Provenance: each value below was estimated by a machine-learned model emulating the named method, and none was calculated or measured. Some random noise has been added.

Checked the ML-estimated r2SCAN+rVV10 relaxed film-substrate work of separation for Tl (0001) bonded to TiC (001) with Cr impurities at 8.0e14 cm⁻² in between (remark: this method has passed no lab check, and failed one on pairs that react) and got 1.9 J/m^2.
The short answer is that the ML-estimated HSE06 binding energy (neutral defects, > 0 is attractive) for In on Ti's site next to Si on O's site in anatase TiO2 (I41/amd) is 0.9 eV.
The table lists the ML-estimated HSE06 binding energy (positive if they attract) (between neutral defects) for a Pt–Pt defect pair (Pt_{i}–Pt_{i}) in β-trisilicon tetranitride as 1.69 eV.
For a single Zn interstitial attached to a vacancy with one Sn on neighbouring lattice sites in Ge, the ML-estimated HSE06 trap binding energy (last interstitial only, all species neutral, positive if trapped) is 3.93 eV.
The entry for the complex formed by niobium replacing silicon and niobium replacing silicon in sinoite (disilicon dinitride oxide) records the ML-estimated HSE06 binding energy (positive if they attract) (between neutral defects) as about 1.3 eV.
The ML-estimated r2SCAN result for the segregation energy per atom (most stable interface position minus a position inside the semiconductor) of a single N interstitial at an interface site in the Y2In/Si (001) stack (remark: an idealized interface) is -2.89 eV.
For Cu (111) bonded to Zr-terminated ZrB2 (0001) with F at an areal density of 11.5 nm^-2 in between (remark: not checked against measurements), the relaxed separation energy per unit area expected from ML-estimated r2SCAN is 0.02 J/m^2.
As for an interface holding 1/3 ML of F between Cr (110) and PbWO4 (101) (remark: not checked against measurements), the work of separation after relaxation with ML-estimated r2SCAN comes out at about 0.50 J/m^2.
In the case of Rh (001) on tetragonal zirconia-type HfO2 (101) with a sheet density of 1.3e15 C atoms per cm² between them (remark: this method failed a lab check: a work of adhesion's change between two substrates), the film-substrate work of separation (including relaxation, with the impurity remaining on the surface where it is more stable) from ML-estimated r2SCAN+rVV10 is 0.2 J/m^2.
The association energy (neutral defects, positive if bound) for the Cr_i–N_Si center in diamond cubic Si (Fd-3m), according to ML-estimated HSE06, is 1.88 eV.
